Approximate values from a learned model for materials that may not exist (not simulated directly).

| crystal | symmetry | case | method | result |
|---|---|---|---|---|
| HfTi2C2 | C2/c | (110) surface | ML-RPBE | adsorption energy of O by RPBE -2.98 eV |
| Nb2S | Cmcm | (111) surface | ML-DFT-r2SCAN | adsorption energy of H by r2SCAN -0.94 eV |
| MnFe2CoAl4 | P4/mmm | (312) surface | ML-DFT-r2SCAN | adsorption energy of N by r2SCAN -1.07 eV |
| ZrCu(BO3)2 | R-3 | (11-20) surface | ML-DFT-r2SCAN | adsorption energy of H by r2SCAN -0.88 eV |
| Ba-Sr-Ag compound Ba3SrAg | P2_1/m, No. 11 | (001)-oriented surface | ML-DFT-r2SCAN | adsorption energy of H2O by r2SCAN -0.83 eV |
| calcium niobium oxide (CaNb6O16) | Amm2, No. 38 | (110)-oriented surface | an ML model of the study of adsorption in HSE06 (starting from r2SCAN's structures) | adsorption energy of F by HSE06 0.83 eV |
| CuAlSn2 | I4/mmm | (210) surface | ML-RPBE | adsorption energy of CH3 by RPBE 0.73 eV |
| Bi3AsS6(11-20) slab | R3m, No. 160 | - | ML-DFT-r2SCAN | adsorption energy of CO by r2SCAN -0.32 eV |
| iron silicide (FeSi) | Pnma, No. 62 | (112)-oriented surface | ML-DFT-r2SCAN | adsorption energy of H2O by r2SCAN -0.62 eV |
| hafnium palladium phosphide (Hf2PdP) | P6_3/mmc, No. 194 | (0001)-oriented surface | an ML model of the study of adsorption in HSE06+D4 (starting from r2SCAN's structures) | adsorption energy of S by HSE06+D4 -3.85 eV |
| actinium aluminum oxide (AcAlO3) | P6_3cm, No. 185 | (11-20)-oriented surface | ML-BEEF-vdW, on RPBE's structures | adsorption energy of H by BEEF-vdW 0.93 eV |
| Rh-Mg compound RhMg | Pnma, No. 62 | (011)-oriented surface | ML-RPBE | adsorption energy of H by RPBE -0.63 eV |
| titanium niobium germanide (Ti4NbGe3) | I4/mcm, No. 140 | (110)-oriented surface | ML-DFT-r2SCAN | adsorption energy of CO by r2SCAN -2.97 eV |
| nickel silicide (Ni15Si8) | P3m1, No. 156 | (0001)-oriented surface | ML-DFT-r2SCAN | adsorption energy of H by r2SCAN -0.42 eV |
| ZnSiBiSb(11-20) slab | R3m, No. 160 | - | ML-DFT-r2SCAN | adsorption energy of H by r2SCAN -0.17 eV |
| CuPb5Se8 | F-43m | (310) surface | an ML model of the study of adsorption in HSE06+D4 (starting from r2SCAN's structures) | adsorption energy of OH by HSE06+D4 0.74 eV |
| nickel ruthenium tungsten nitride (NiRu2W2N4) | P4mm, No. 99 | (113)-oriented surface | an ML model of the study of adsorption in HSE06+D4 (starting from r2SCAN's structures) | adsorption energy of H by HSE06+D4 -1.12 eV |
| beryllium niobium oxide (Be3Nb2O8) | C2/c, No. 15 | (110)-oriented surface | ML-DFT-r2SCAN | adsorption energy of H by r2SCAN 0.57 eV |
| BaYPdS3 | Cmcm | (021) surface | an ML model of the study of adsorption in HSE06 (starting from r2SCAN's structures) | adsorption energy of H by HSE06 -0.54 eV |
| tantalum gallium iridium antimonide (Ta6Ga2Ir9Sb) | C2, No. 5 | (001)-oriented surface | ML-RPBE | adsorption energy of H by RPBE -0.44 eV |
| Fe-Pd-Pt compound Fe4Pd3Pt | Pmma, No. 51 | (221)-oriented surface | ML-RPBE | adsorption energy of CO by RPBE -1.13 eV |
| Sr-Ga-Sn compound Sr2GaSn | P2_1/m, No. 11 | (001)-oriented surface | ML-RPBE | adsorption energy of CO by RPBE -0.69 eV |
| Sr-Zr-Nb-Ir compound SrZrNbIr2 | I-4m2, No. 119 | (110)-oriented surface | ML-RPBE | adsorption energy of OH by RPBE -1.91 eV |
| Zn3InAg2Pd15 | I4mm | (112) surface | ML-DFT-r2SCAN | adsorption energy of O by r2SCAN 1.06 eV |